Machine-learning estimates, not calculations

Q: What does ML-predicted HSE06 give for the first-neighbour pair formed by the K interstitial and interstitial F in wurtzite GaN?
A: The binding energy (positive if they attract) (F_i(0) + K_i(+1) → F_i–K_i(+1)) is 0.48 eV.